AlIn₂ (No. 62) | ML-r2SCAN | interband ε2 (3 eV): 5.83
As₂In₄SnTe (No. 10) | ML-r2SCAN+rVV10 | interband ε2 (3 eV): 17.6
I₄LaY (No. 123) | ML-r2SCAN+rVV10 | interband ε2 (3 eV): 1.10
Sr2ZnGe2 (C2/m) | ML-r2SCAN | interband ε2 (3 eV): 15.9
Au₆BiGe₂ (No. 12) | ML-r2SCAN | interband ε2 (3 eV): 10.3
Ir₃LuSn₂ (No. 74) | ML-r2SCAN | interband ε2 (3 eV): 11.3
Ca₃Ni₂Zn (No. 227) | ML-r2SCAN | interband ε2 (3 eV): 7.42
Ag₃Al₂La₃ (No. 6) | ML-r2SCAN | interband ε2 (3 eV): 8.3
Ti2CuSn (P4/mmm) | ML-r2SCAN | interband ε2 (3 eV): 12.6
LaCo2B2 (Pmm2) | ML-r2SCAN | interband ε2 (3 eV): 12.1
Ni₅Sc₆Si (No. 10) | ML-r2SCAN | interband ε2 (3 eV): 12.6
Ca₅GeIn₂ (No. 140) | ML-r2SCAN | interband ε2 (3 eV): 6.04
Bi₃Sb₂Te₂ (No. 12) | ML-r2SCAN+rVV10 | interband ε2 (3 eV): 19.7
MgIn5Fe (P4/mmm) | ML-r2SCAN | interband ε2 (3 eV): 12.6
AgSeS (R3m) | ML-r2SCAN+rVV10 | interband ε2 (3 eV): 2.88
MgY₃ (No. 221) | ML-r2SCAN | interband ε2 (3 eV): 8.1
Ag₉GeTi₂ (No. 123) | ML-r2SCAN | interband ε2 (3 eV): 11.1
ScPtAg2 (I4/mmm) | ML-r2SCAN | interband ε2 (3 eV): 17.8
ScY₃Zr₄ (No. 123) | ML-r2SCAN | interband ε2 (3 eV): 12.7
AlCHfNb (No. 186) | ML-r2SCAN | interband ε2 (3 eV): 15.6
BCu₄Pt₉Ti₃Zn₈ (No. 129) | ML-r2SCAN | interband ε2 (3 eV): 14.5
La2SnGe4Rh4 (R3m) | ML-r2SCAN | interband ε2 (3 eV): 12.2
Au₇BaPd₅ (No. 44) | ML-r2SCAN | interband ε2 (3 eV): 11.4
RhSb₄SnZr₁₀ (No. 97) | ML-r2SCAN | interband ε2 (3 eV): 12.3
Mo₂P₂Pd₁₆WZn₄ (No. 187) | ML-r2SCAN | interband ε2 (3 eV): 15.8
ScTa2Al2Zn2Ni7 (R3m) | ML-r2SCAN | interband ε2 (3 eV): 15.8
GaSnTi (No. 38) | ML-r2SCAN | interband ε2 (3 eV): 19.8
I₂Y (No. 139) | ML-r2SCAN+rVV10 | interband ε2 (3 eV): 0.97
Ba₃N₂P₄Pd₆Sc₃ (No. 194) | ML-r2SCAN | interband ε2 (3 eV): 10.3
ordered Sr₀.₅Ca₀.₅Ir₂ (No. 216) | ML-r2SCAN | interband ε2 (3 eV): 9.0
Fe₅Nb₈Pd₃W₂Zn₆ (No. 12) | ML-r2SCAN | interband ε2 (3 eV): 19.7
Ga₅PtV₆ (No. 36) | ML-r2SCAN | interband ε2 (3 eV): 18.7